{"compound": "rhombohedral LiTi2(VO4)3", "space_group": "R-3c", "method": "ML-DFT-r2SCAN", "G-modulus [GPa]": 37}
{"compound": "(SnO2)0.65(WO3)0.19(SiO2)0.16 glass", "method": "ML-r2SCAN with HSE06's shift", "remark": "a learned potential made the glass; this method failed a lab check", "estimated Tauc optical gap [eV]": 3.5}
{"compound": "(Sc2O3)0.6(Al2O3)0.4 glass", "method": "ML-DFT-r2SCAN", "remark": "a learned potential made the glass", "static relative permittivity ε_r": 15}
{"compound": "Hf2ZrZn", "space_group": "P2/m", "system": "(101) surface", "method": "ML-DFT-r2SCAN", "electron work function [eV]": 3.8}
{"compound": "rhombohedral Dy1 Rb1 S2", "space_group": "R-3m, No. 166", "system": "substitutional Ag on the Dy site, in the growth that favours it most", "method": "ML-r2SCAN+rVV10 with HSE06 band edges", "remark": "further charges may be stable", "E_form (E_F at midgap) [eV]": 1.3}
{"compound": "PtSn on a CdZnTe2 (001) substrate", "method": "ML-DFT-r2SCAN", "interface energy E_int [J/m2]": 0.8}
{"compound": "tetragonal Ba8SiTi7O24", "space_group": "I4mm", "system": "neutral vacancy on the Ba sublattice (V_Ba), Ba-rich", "method": "ML-DFT-r2SCAN", "E_f [eV]": 9.2}
{"compound": "film of ReIr on amorphous alumina", "method": "ML-DFT-r2SCAN", "remark": "a learned potential made the glass", "work of separation with slabs frozen at the interface geometry [J/m2]": 1.8}